* monoclinic Ni3PtRh4Sb2Ta4 (space group Cm): ML-r²SCAN CIELAB lightness L* 77.0
* monoclinic CdMgSSe (space group Cc): ML-r2SCAN+rVV10 and r2SCAN maximum longitudinal g coefficient 99 mV m/N